All results below come from a machine-learned surrogate that estimates what the named method would give; none is a calculation or measurement. Some random noise has been added.

Modelling a pair of adjacent defects in α-Al2O3 comprising Zn at a site normally held by Al and substitutional As on the O site with ML-HSE06, one finds that the complex binding energy (sum of the two neutral formation energies minus that of the neutral pair) is 1.4 eV.
For the first-neighbour pair formed by a single Sc interstitial and one Pt atom in an interstitial position in silicon, the neutral-pair binding energy (positive when the pair is more stable than its separate neutral parts) expected from ML-HSE06 is 1.1 eV.
Going by ML-r2SCAN, the interface segregation energy (lowest-energy interface site minus semiconductor bulk site) for the Pt2Si/Si(110) interface with a single B atom replacing Si (remark: an idealized interface) should be -0.13 eV.
With exchange and correlation described by ML-HSE06, the neutral-state binding energy for a single Au interstitial next to the Mo_i defect in bixbyite Y2O3 is about 3.4 eV.
For Be(0001) in contact with MgF2(101) (rutile structure) across an interface containing H at 0.58 monolayer coverage (remark: this method failed a lab check: a work of adhesion's change between two substrates), the ML-r2SCAN+rVV10 relaxed adhesion energy (work per area to split the interface, minimized over which surface keeps the impurity) is 0.3 J/m².
Using ML-r2SCAN+rVV10, we find that the work of separation for a layer of Bi(0001) on a substrate of anti-anatase-type Mo2N(100) with 11.2 atoms/nm² of C sandwiched between them (remark: this method has passed no lab check, and failed one on pairs that react) is 0.4 J/m2.
Property: interface segregation energy (lowest-energy interface site minus semiconductor bulk site); system: interstitial Co at the interface of amorphous Y2O3 on Si(001) (remark: an idealized interface; a learned potential made the glass); ML-r2SCAN value: -0.15 eV.
Within the ML-HSE06 approximation, the pair stabilization energy (energy saved by combining two neutral defects into a neutral complex) for the 1NN complex of one Ba atom in place of a host Si atom with one La atom in place of a host Ge atom in SiGe (F-43m) takes the value 2.10 eV.
Evaluating the pairwise binding energy for a complex of an interstitial Sc atom and the Al_i defect at nearest-neighbour separation in Si (Fd-3m) (remark: all defects neutral) with ML-HSE06 gives about 1.06 eV.
The ML-HSE06 value of the neutral-pair binding energy (positive when the pair is more stable than its separate neutral parts) for the 1NN complex of the W_Si substitutional defect with the Ag_i defect in SiGe (F-43m) is 1.2 eV.
Modelling one B atom in an interstitial position sitting between the W film and the SiGe(110) surface (remark: an idealized interface) with ML-r2SCAN, one finds that the minimum segregation energy (interface minus semiconductor interior, at the most favourable site) is -2.83 eV.
Density functional theory with ML-r2SCAN puts the segregation energy (best interface site versus semiconductor bulk, negative values favour pile-up) for Se occupying one Si site in the interfacial region of ZrSi2/SiGe(001) (remark: an idealized interface) at -2.2 eV.
Method: ML-r2SCAN+rVV10; property: relaxed interfacial work of separation; structure: In(101) on Sr-ended cubic perovskite-type SrMoO3(001) with Cl at a coverage of 1/2 ML where the two meet (remark: this method has passed no lab check, and failed one on pairs that react); value: 0.5 J/m2.
The ML-HSE06 number for the pair binding strength (energy by which the neutral pair lies below its separate neutral constituents) of the first-neighbour pair formed by Cr substituting for Zn and Mg substituting for Zn in ZnS is 0.9 eV.
For the pair binding energy of LaAlO3 containing a single Re atom replacing Al and one Ti atom in an interstitial position as nearest neighbours (remark: all defects neutral), ML-HSE06 yields 1.8 eV.
The ML-r2SCAN functional places the dopant segregation energy (best interface site relative to the semiconductor interior, negative if the interface is preferred) for interstitial Ni sitting between the CuTe film and the Si(110) surface (remark: an idealized interface) at -1.76 eV.
Q: What is the ML-r2SCAN+rVV10 relaxed work of separation (cost per unit area of detaching the film, with the impurity on the more favourable face) for Cu(111) deposited over Ti at 2/3 monolayer coverage on MnP-type NiGe(210) (remark: this method has passed no lab check, and failed one on pairs that react)? A: 3.1 J/m².
